Surrogate-model predictions

We ran ML-predicted r2SCAN+rVV10 on Hf$_{3}$Al$_{3}$C$_{5}$ (0001) [P6$_{3}$/mmc] on top of LaAsTe (001) [Pnma] (remark: this method failed a lab check: work of separation) and found that its work of separation is 1.5 J/m^2.
We ran ML-predicted r2SCAN+rVV10 on Pt$_{3}$Ge (112) [I4/mcm] on top of LaN (100) [Fm-3m] (remark: this method failed a lab check: work of separation) and found that its work of separation is 2.4 J/m^2.
When TaAs (101) [I4$_{1}$md] on top of Bi$_{2}$Se$_{3}$ (0001) [R-3m] is calculated with ML-predicted r2SCAN+rVV10 (remark: this method failed a lab check: work of separation), the work of separation is 1.1 J/m^2.
We ran ML-predicted r2SCAN+rVV10 on Ni$_{3}$S$_{2}$ (10-11) [R32] on top of YSF (10-10) [P6$_{3}$/mmc] (remark: this method failed a lab check: work of separation) and found that its work of separation is 0.5 J/m^2.
We ran ML-predicted r2SCAN+rVV10 on NbSe$_{2}$ (0001) [P6$_{3}$/mmc] on top of MoSi$_{2}$ (101) [I4/mmm] and found that its work of separation is 1.3 J/m^2.
We ran ML-predicted r2SCAN+rVV10 on Nb$_{2}$Se (001) [C2/m] on top of Bi$_{4}$Si$_{3}$O$_{12}$ (110) [I-43d] (remark: this method failed a lab check: work of separation) and found that its work of separation is 0.8 J/m^2.
When AgScO$_{2}$ (0001) [R-3m] on top of RhF$_{3}$ (01-12) [R-3c] is calculated with ML-predicted r2SCAN+rVV10, the work of separation is 1.2 J/m^2.
When Pd$_{3}$Sn (100) [Pm-3m] on top of ThP (100) [Fm-3m] is calculated with ML-predicted r2SCAN+rVV10, the work of separation is 3.1 J/m^2.
We ran ML-predicted r2SCAN+rVV10 on Ca$_{2}$Si (001) [Pnma] on top of CoF$_{2}$ (101) [P4$_{2}$/mnm] and found that its work of separation is 2 J/m^2.
We ran ML-predicted r2SCAN+rVV10 on PtCoO$_{2}$ (11-20) [R-3m] on top of TaAs (001) [I4$_{1}$md] and found that its work of separation is 4.7 J/m^2.
When HoS (100) [Fm-3m] on top of LaCu$_{2}$ (10-11) [P6/mmm] is calculated with ML-predicted r2SCAN+rVV10, the work of separation is 1.5 J/m^2.
When the interface between Sr (001) and orthorhombic perovskite-structured CaSnO$_{3}$ (001) is calculated with ML-predicted r2SCAN+rVV10 (remark: this method failed a lab check: a work of adhesion's change between two substrates), the work of separation is 2.3 J/m^2.
We ran ML-predicted r2SCAN+rVV10 on Ta$_{3}$Al$_{2}$C (100) [P4$_{1}$32] on top of SiO$_{2}$ (001) [I-42d] (remark: this method failed a lab check: work of separation) and found that its work of separation is 2.8 J/m^2.
We ran ML-predicted r2SCAN+rVV10 on Re(0001) on RuO2(101) (rutile structure) (remark: this method has passed no lab check, and failed one on pairs that react) and found that its work of separation is 3.5 J/m^2.
We ran ML-predicted r2SCAN+rVV10 on Pm-3m YMg(110) on Fm-3m Mg2Si(111) (remark: this method failed a lab check: work of separation) and found that its work of separation is 1.3 J/m^2.
We ran ML-predicted r2SCAN+rVV10 on InTe (110) [Fm-3m] on top of CuSe$_{2}$ (010) [Pnnm] and found that its work of separation is 0.5 J/m^2.
When Cu (111) [Fm-3m] on top of NaInSe$_{2}$ (11-20) [R-3m] is calculated with ML-predicted r2SCAN+rVV10 (remark: this method failed a lab check: work of separation), the work of separation is 1.3 J/m^2.
We ran ML-predicted r2SCAN+rVV10 on R-3 YI3(0001) on P-3m1 Hf2N2S(0001) and found that its work of separation is 0.3 J/m^2.
When BaSrTi$_{2}$O$_{6}$ (100) [I4mm] [perovskite (110)] on top of Si$_{3}$N$_{4}$ (10-10) [P31c] is calculated with ML-predicted r2SCAN+rVV10, the work of separation is 2.4 J/m^2.
We ran ML-predicted r2SCAN+rVV10 on Hf$_{2}$Si (101) [I4/mcm] on top of CaZnF$_{4}$ (001) [I4$_{1}$/a] (remark: this method failed a lab check: work of separation) and found that its work of separation is 1.7 J/m^2.
We ran ML-predicted r2SCAN+rVV10 on ScF$_{3}$ (110) [Pm-3m] on top of TiNiSn (110) [F-43m] and found that its work of separation is 1.1 J/m^2.
We ran ML-predicted r2SCAN+rVV10 on Pt (111) [Fm-3m] on top of V$_{3}$Sn (100) [Pm-3n] and found that its work of separation is 5 J/m^2.
When Cu$_{2}$O (110) [Pn-3m] on top of SnF$_{4}$ (001) [I4/mmm] is calculated with ML-predicted r2SCAN+rVV10, the work of separation is 0.7 J/m^2.
We ran ML-predicted r2SCAN+rVV10 on Nb$_{6}$C$_{5}$ (11-1) [C2/m] on top of Rh (111) [Fm-3m] and found that its work of separation is 4.2 J/m^2.